Estimates from a network trained on simulations for possibly hypothetical materials (not first-principles results):

When a (001)-oriented tetragonal ScNiPd2Se2S3 surface in I4/m is calculated with ML-r²SCAN, the E_surf is 0.5 J/m2. When a (112)-oriented orthorhombic Sr3ScInSb4 surface in P212121 is calculated with ML-r²SCAN, the E_surf is 0.6 J/m2.